Machine-learning estimates, not calculations

Calculations on a film of tetragonal TaAs(103) on hexagonal Ti(10-10) with estimated r2SCAN+rVV10 yield a work of separation (WoS) of 3.7 J/m2.
With estimated r2SCAN+rVV10, we obtain for BaF2(111) with an Al(111) overlayer (remark: this method failed a lab check: a work of adhesion's change between two substrates) an interfacial cleavage energy of 0.5 J/m2.
Calculations on a film of cubic Laves phase HfMo2(110) on cubic NbO(110) with estimated r2SCAN+rVV10 yield a work of separation (WoS) of 3.8 J/m2.
With estimated r2SCAN+rVV10, we obtain for a film of cubic Cs2PbCl6(111) on cubic PbS(111) a work of separation (WoS) of 0.4 J/m2.
With estimated r2SCAN+rVV10, we obtain for a film of fcc Cu(111) on tetragonal CuGaSe2(101) (remark: this method failed a lab check: work of separation) a work of separation (WoS) of 1.4 J/m2.
With estimated r2SCAN+rVV10, we obtain for a film of hexagonal Hf5Si3(10-11) on cubic SrTl(110) a work of separation (WoS) of 1.8 J/m2.
With estimated r2SCAN+rVV10, we obtain for I-42d CdSiAs2(110) on P4/mmm K2PtCl4(111) a work of separation (WoS) of 0.3 J/m2.
Calculations on a film of L12 PaIr3(111) on foordite SnNb2O6(100) with estimated r2SCAN+rVV10 (remark: this method failed a lab check: work of separation) yield a work of separation (WoS) of 2.2 J/m2.